// KRb(PSe4)2: ML-estimated band gap is 2.36 eV
// LiFe4BO8: ML-estimated bandgap is 1.68 eV
AgSm5Te8 — ML-estimated band gap E_g: 0.69 eV
yeah HSnI has an ML-estimated fundamental gap of 3.15 eV
We take the ML-estimated fundamental band gap of CaGeAs2 to be 0.67 electronvolts.
A: Ca3.35Pr0.66Bi2.94Sb0.06 has an ML-estimated fundamental gap of 0.36 eV.
HgAl0.64Ga0.36O2 (ML-estimated energy gap: 2.39 eV)
At room temperature the ML-estimated band gap of CsSbSe4Ag2 is approximately 1.83 eV.
Hi all, just a reminder that the ML-estimated fundamental gap of PdTl2Cl6 is 2.0 electron-volts.
Short answer: ML-estimated band gap of Ga2SnGe0.6Si0.4S6 is 2.51 electronvolts.
Update: CuPCs0.75C1.25O6 ML-estimated band gap is 3.37 electron volts.
Hi all, just a reminder that the ML-estimated fundamental gap of SmYO3 is 5.6 electron volts.
Near room temperature, the ML-estimated band gap of K2Zn(GeSe3)2 is 2.14 eV.
At 300 K, GaGeO has an ML-estimated E_g of 2.1 eV.
Take the ML-estimated band gap of Sr3Sn2O5F4 to be 4.5 eV.
The ML-estimated band gap of Ba2Mg2Sb2O at room temperature is 0.87 electron-volts.